Calculated results with some random noise added

monoclinic hafnia, substitutional carbon on the oxygen site complexed with substitutional carbon on the oxygen site by approximate HSE06 hybrid DFT (remark: a level of C_O–C_O may be missing) -> transition level above valence band (+2/+1) 3.26 eV
corundum (aluminum oxide), substitutional calcium on the aluminum site complexed with substitutional silicon on the aluminum site by approximate HSE06 hybrid DFT (remark: some electrons of Ca_Al–Si_Al(-4) may be the host's own; the host may rearrange around Ca_Al–Si_Al(-4)) -> transition level above valence band (-2/-4) 8.03 eV
HfZrO₄ (HZO) [Pc], substitutional nitrogen on the oxygen site complexed with substitutional yttrium on the zirconium site, atomically ordered alloy by approximate HSE06 hybrid DFT -> transition level above valence band (+1/0) 1.8 eV
wurtzite GaN [P63mc], C on Ga's site next to C on N's site by approximate HSE06 hybrid DFT (remark: the host may rearrange around C_Ga–C_N(+3)) -> transition level above valence band (+3/+1) 0.63 eV